Estimated by a model fitted to DFT

| Crystal | System | Method | Remark | Result |
|---|---|---|---|---|
| monoclinic HfO2 | nearest-neighbour pair of the B-on-Hf substitution and an extra O atom between lattice sites | ML-HSE06 | shallow levels aren't counted | transition level above valence band (0/-1) 1.66 eV |
| 4H-SiC | Mg on C's site next to Sn on C's site | estimated HSE06 | shallow levels aren't counted | thermodynamic charge transition level (+2/+1) from the valence band 0.76 eV |
| low quartz (SiO2) | interstitial F next to interstitial N | surrogate HSE06 | shallow levels aren't counted | transition level above valence band (+1/0) 1.96 eV |
| α-Al2O3 | N_O-Cr_i complex | ML-HSE06 | shallow levels aren't counted | transition level above valence band (+5/+4) 0.14 eV |